Estimated by a model fitted to DFT

When P on Ga's site next to interstitial C in zinc-blende GaAs is calculated with ML-HSE06, the pair binding energy for a Fermi level at the valence band's top is 0.4 eV. When the Be_i-O_i complex in h-BN in P63/mmc is calculated with estimated HSE06, the binding energy in the neutral charge state is 4.17 eV. We ran estimated HSE06 on the Ge-on-W substitution in the first coordination shell of one P atom in place of a host S atom in 2H-WS2 in P63/mmc and found that its Fermi-level-dependent binding energy at mid-gap is -0.29 eV. When Ca substituting for Ga immediately neighbouring a single Ge atom replacing Ga in wurtzite GaN is calculated with ML-HSE06, the binding energy (positive if they attract) (Ca_Ga(0) + Ge_Ga(+1) → Ca_Ga–Ge_Ga(+1)) is 0.25 eV. We ran ML-HSE06 on a complex of Al substituting for Mo and Cu in place of one Mo atom in bulk 2H-MoS2 and found that its binding energy (positive if they attract) (Al_Mo(-1) + Cu_Mo(0) + h⁺ → Al_Mo–Cu_Mo(0)) is 0.71 eV. We ran surrogate HSE06 on a single N atom replacing O adjacent to the K_Ti substitutional defect in tetragonal SrTiO3 in I4/mcm and found that its defect-pair binding energy for K_Ti(-1) + N_O(+2) → K_Ti–N_O(+1) is 1.56 eV. When the Ag_La-Na_i complex in rhombohedral LaAlO3 is calculated with estimated HSE06, the binding energy for Ag_La(0) + Na_i(+1) → Ag_La–Na_i(+1) is 0.66 eV. When a nearest-neighbor pair of a P vacancy and In substituting for Ga in 3C-GaP is calculated with ML-estimated HSE06, the binding energy (positive if they attract) (Fermi level at mid-gap) is 0.67 eV.